Calculated results with some random noise added

hexagonal Si3N4 [P63/m], migration of the titanium interstitial, β-phase, 2+ charge state, unpaired electrons: 2; approximate HSE06 hybrid DFT; migration barrier E_m in the [0 0 1] direction 0.28 eV
m-HfO2, hafnium vacancy defect paired with a silicon-on-hafnium substitution (v_Hf–Si_Hf); approximate HSE06 hybrid DFT (remark: the host may rearrange around Si_Hf–v_Hf(0); Si_Hf–v_Hf can rearrange into a lower defect; v_Hf(+1) can rearrange into a lower defect; the host may rearrange around v_Hf(+1); a lower state of v_Hf(+1) may be missing); pair binding energy (Fermi level at the host's own trapped hole's level, positive = bound) -0.46 eV
wurtzite GaN [P63mc], Cd on Ga's site next to a vacancy of Ga; approximate HSE06 hybrid DFT (remark: Cd_Ga–v_Ga(0) can rearrange into a lower defect; the host may rearrange around Cd_Ga–v_Ga(0); Cd_Ga–v_Ga can rearrange into a lower defect); pair binding energy (Cd_Ga⁻¹ + v_Ga⁺¹ ⇌ (Cd_Ga–v_Ga)⁰, positive = bound) 1.41 eV
rhombohedral LaAlO3 [R-3c], Si on Al's site next to interstitial H; approximate HSE06 hybrid DFT (remark: Si_Al–H_i(+2) is lower with its parts further apart); ε(+2/0) − E_v 4.03 eV
α-Al2O3 [R-3c], Ca on Al's site next to Ca on Al's site; approximate HSE06 hybrid DFT (remark: the host may rearrange around Ca_Al–Ca_Al(+1)); ε(+1/0) − E_v 0.85 eV
diamond cubic Si [Fd-3m], B on Si's site next to Ga on Si's site; approximate HSE06 hybrid DFT; pair binding energy (B_Si⁻¹ + Ga_Si⁻¹ + h⁺ ⇌ (B_Si–Ga_Si)⁻¹, positive = bound) 0.14 eV
4H-SiC [P63mc], silicon vacancy defect paired with carbon on the silicon site (v_Si–C_Si); approximate HSE06 hybrid DFT (remark: C_Si–v_Si can rearrange into a lower defect); ε(-1/-2) − E_v 2.12 eV
monoclinic ZrHfO4 [Pc], silicon-on-hafnium substitution paired with a gallium-on-hafnium substitution (Si_Hf–Ga_Hf), atomically ordered alloy; approximate HSE06 hybrid DFT; E_c − ε(0/-1) 4.03 eV
cubic MgO [Fm-3m], migration of the platinum interstitial, rock-salt, 2+ charge state; approximate HSE06 hybrid DFT; ΔE_m for 3D migration 1.06 eV
2H-MoS2 [P63/mmc], O on S's site next to O on S's site; approximate HSE06 hybrid DFT; pair binding energy (O_S⁰ + O_S⁰ ⇌ (O_S–O_S)⁰, positive = bound) 0.25 eV
zinc-blende GaAs [F-43m], silicon-on-gallium substitution paired with a carbon-on-arsenic substitution (Si_Ga–C_As); approximate HSE06 hybrid DFT; pair binding energy (C_As⁻¹ + Si_Ga⁺¹ ⇌ (C_As–Si_Ga)⁰, positive = bound) 0.16 eV
hexagonal BN [P63/mmc], migration of the hafnium interstitial, hexagonal, 2+ charge state, unpaired electrons: 2; approximate r2SCAN meta-GGA; migration barrier in the (0 0 1) plane 0.89 eV
cubic Y2O3 [Ia-3], germanium-on-yttrium substitution paired with a calcium-on-yttrium substitution (Ge_Y–Ca_Y); approximate HSE06 hybrid DFT; ε(+2/+1) − E_v 0.69 eV
low quartz (SiO2), germanium-on-silicon substitution paired with an arsenic-on-silicon substitution (Ge_Si–As_Si); approximate HSE06 hybrid DFT; pair binding energy (As_Si⁺¹ + Ge_Si⁰ ⇌ (As_Si–Ge_Si)⁺¹, positive = bound) 0.11 eV
monoclinic ZrO2 [P21/c], nitrogen-on-oxygen substitution paired with a germanium-on-zirconium substitution (N_O–Ge_Zr); approximate HSE06 hybrid DFT (remark: the host may rearrange around Ge_Zr–N_O(+7); Ge_Zr–N_O(+7) may not be converged); pair binding energy (Ge_Zr⁺¹ + N_O⁺⁵ + h⁺ ⇌ (Ge_Zr–N_O)⁺⁷, positive = bound) 2.06 eV
wurtzite AlN [P63mc], C on N's site next to Zr on Al's site; approximate HSE06 hybrid DFT; pair binding energy (C_N⁺¹ + Zr_Al⁺¹ + h⁺ ⇌ (C_N–Zr_Al)⁺³, positive = bound) -0.04 eV